Estimated by a model fitted to DFT

HfMo2(110) on a Bi2Ru2O7(110) substrate
functional: ML-predicted r2SCAN+rVV10
W_sep: 4.97 J/m2

Im-3m W(111) on Pm-3m LaSn3(111)
functional: ML-predicted r2SCAN+rVV10
W_sep: 2.86 J/m2

Ca(100) on a hexagonal La(0001) substrate
functional: ML-predicted r2SCAN+rVV10
W_sep: 1.25 J/m2

Pt2Te3(0001) on a Nb3Ge(110) substrate
functional: ML-predicted r2SCAN+rVV10
W_sep: 2.26 J/m2

P-3m1 Co2AlSi2(01-11) on Fm-3m MgS(100)
functional: ML-predicted r2SCAN+rVV10
remark: this method failed a lab check: work of separation
W_sep: 0.59 J/m2

NbRu(101) on a WC(11-20) substrate
functional: ML-predicted r2SCAN+rVV10
W_sep: 5.01 J/m2

LaNi2(100) on a CuTe(001) substrate
functional: ML-predicted r2SCAN+rVV10
W_sep: 1.64 J/m2

Mo3B2(100) on a Ta3B2(100) substrate
functional: ML-predicted r2SCAN+rVV10
W_sep: 8.17 J/m2

Im-3m Nb(110) on R-3m SmSI(0001)
functional: ML-predicted r2SCAN+rVV10
remark: this method failed a lab check: work of separation
W_sep: 0.79 J/m2

NaMgAs(001) on a SrAl4O7(001) substrate
functional: ML-predicted r2SCAN+rVV10
W_sep: 0.63 J/m2

TiSi2(010) [Cmcm] on a SrGd2O4(001) substrate
functional: ML-predicted r2SCAN+rVV10
remark: this method failed a lab check: work of separation
W_sep: 2.22 J/m2

PrMg(100) on an YB6(110) substrate
functional: ML-predicted r2SCAN+rVV10
W_sep: 3.29 J/m2

Ti2InN(0001) on a Ta2O5(100) substrate
functional: ML-predicted r2SCAN+rVV10
remark: this method failed a lab check: work of separation
W_sep: 3.14 J/m2

Cu2SnTe3(010) on a Sr2SnS4(100) substrate
functional: ML-predicted r2SCAN+rVV10
remark: this method failed a lab check: work of separation
W_sep: 0.48 J/m2

film of Hf(0001) on Sr-terminated SrZrO3(101) (orthorhombic perovskite type)
functional: ML-predicted r2SCAN+rVV10
remark: this method failed a lab check: a work of adhesion's change between two substrates
W_sep: 1.4 J/m2

film of Ce(001) on ScPO4(100) (zircon type)
functional: ML-predicted r2SCAN+rVV10
remark: this method failed a lab check: a work of adhesion's change between two substrates
W_sep: 1.17 J/m2